Surrogate-model predictions

According to surrogate r2SCAN+rVV10, the bcc Mo(100)/tetragonal CdSnAs$_{2}$(100) interface (remark: this method failed a lab check: work of separation) has a work of separation of 2.77 J/m².
According to surrogate r2SCAN+rVV10, the cubic LaZn(110)/L10 NbIr(110) interface has a work of separation of 3.18 J/m².
According to surrogate r2SCAN+rVV10, the C15 NdPt$_{2}$(110)/hcp Os(0001) interface has a work of separation of 3.87 J/m².
According to surrogate r2SCAN+rVV10, Pm-3m HfRu(111) on Pm-3m SrMg(111) has a work of separation of 2.98 J/m².
At the surrogate r2SCAN+rVV10 level, the tetragonal InGaSb$_{2}$(100) [zincblende (110)]/tetragonal ZnF$_{2}$(110) interface shows a work of separation of 0.39 J/m².
At the surrogate r2SCAN+rVV10 level, the 413 MAX phase AlTi$_{4}$N$_{3}$(0001)/orthorhombic AlGaN$_{2}$(010) [wurtzite (10-10)] interface (remark: this method failed a lab check: work of separation) shows a work of separation of 3.36 J/m².
According to surrogate r2SCAN+rVV10, the cubic TbHg(111)/hexagonal AuSn(0001) interface has a work of separation of 3.01 J/m².
At the surrogate r2SCAN+rVV10 level, the cubic GaAs(110)/orthorhombic SrN$_{6}$(113) interface shows a work of separation of 0.32 J/m².
At the surrogate r2SCAN+rVV10 level, Cmcm HfTe5(021) on P6/mmm AlB2(0001) shows a work of separation of 1.04 J/m².
According to surrogate r2SCAN+rVV10, Tl(0001) in contact with ScN(001) (remark: this method failed its lab check) has a work of separation of 0.67 J/m².
At the surrogate r2SCAN+rVV10 level, the hcp Tl(0001)/trigonal Sc$_{2}$C(0001) interface shows a work of separation of 1.96 J/m².
According to surrogate r2SCAN+rVV10, the perovskite Ti$_{3}$AlC(110)/cubic HoTe(100) interface has a work of separation of 2.28 J/m².
At the surrogate r2SCAN+rVV10 level, the L12 Ni$_{3}$Si(100)/cubic MgAg(110) interface shows a work of separation of 3.23 J/m².
According to surrogate r2SCAN+rVV10, the bcc Mo(110)/tetragonal ZrH$_{2}$(101) interface has a work of separation of 3.43 J/m².
According to surrogate r2SCAN+rVV10, the tetragonal K$_{2}$HgO$_{2}$(001)/hexagonal WSe$_{2}$(0001) interface has a work of separation of 0.27 J/m².
According to surrogate r2SCAN+rVV10, the hexagonal WC(10$\bar{1}$0)/defect chalcopyrite ZnIn$_{2}$Se$_{4}$(100) interface (remark: this method failed a lab check: work of separation) has a work of separation of 0.78 J/m².